compound & symmetry & system & method & remark & result \\
\hline
AgReZnAl$_2$O$_8$ & No. 227 & V$_{\mathrm{O}}$ center, defect formation energy minimized over growth conditions & ML-r2SCAN with HSE06 band edges & further charges may be stable & formation energy for E$_F$ in the middle of the band gap 2.24 eV \\
ordered ZnTe$_{0.5}$S$_{0.5}$ & No. 8 & V$_{\mathrm{Zn}}$ center, defect formation energy minimized over growth conditions & ML-r2SCAN with HSE06 band edges & further charges may be stable & formation energy for E$_F$ in the middle of the band gap 0.62 eV \\
Sn$_2$BeMgP$_4$ & No. 82 & Sb$_{\mathrm{Sn}}$ center, defect formation energy minimized over growth conditions & ML-r2SCAN with HSE06 band edges & further charges may be stable & formation energy for E$_F$ in the middle of the band gap 1.05 eV \\
Cs$_2$Te$_3$ & No. 36 & Li$_{\mathrm{i}}$ center, defect formation energy minimized over growth conditions & ML-r2SCAN+rVV10 with HSE06 band edges & further charges may be stable & formation energy for E$_F$ in the middle of the band gap 0.36 eV \\
Ti$_2$SO$_4$F$_2$ & No. 15 & V$_{\mathrm{F}}$ center, defect formation energy minimized over growth conditions & ML-r2SCAN with HSE06 band edges & further charges may be stable & formation energy for E$_F$ in the middle of the band gap 1.50 eV \\
MgCdSi2P4 & I-4 & Cu on Cd's site & an ML model of the study of a defect (r2SCAN, against HSE06's band edges) & further charges may be stable & defect formation enthalpy at mid-gap E$_F$ under the growth conditions most favourable to the defect 0.49 eV \\
LiZn3AlSe5 & P1 & Al vacancy, in the growth that favours it most & ML-r2SCAN with HSE06 band edges & further charges may be stable & formation energy for E$_F$ in the middle of the band gap 1.99 eV \\
AgGaCr$_6$Sr$_3$S$_{14}$ & No. 173 & S$_{\mathrm{Cr}}$ center, defect formation energy minimized over growth conditions & ML-r2SCAN+rVV10 with HSE06 band edges & further charges may be stable & formation energy for E$_F$ in the middle of the band gap 2.30 eV \\
CuC$_2$N$_8$·H$_2$O & No. 15 & V$_{\mathrm{N}}$ center, defect formation energy minimized over growth conditions & ML-r2SCAN with HSE06 band edges & further charges may be stable & formation energy for E$_F$ in the middle of the band gap 1.32 eV \\
Li$_5$Cu$_3$N$_4$S$_{12}$ & No. 15 & Mg$_{\mathrm{Cu}}$ center & an ML model of the study of a defect (r2SCAN+rVV10, against HSE06's band edges) & further charges may be stable & defect formation enthalpy at mid-gap E$_F$ under the growth conditions most favourable to the defect 1.28 eV \\
ZnN$_6$ & No. 14 & Pb$_{\mathrm{Zn}}$ center, defect formation energy minimized over growth conditions & ML-r2SCAN with HSE06 band edges & further charges may be stable & formation energy for E$_F$ in the middle of the band gap 0.99 eV \\
CaMg$_3$Si$_3$SnP$_8$ & No. 2 & Al$_{\mathrm{Mg}}$ center, defect formation energy minimized over growth conditions & ML-r2SCAN with HSE06 band edges & further charges may be stable & formation energy for E$_F$ in the middle of the band gap 0.30 eV \\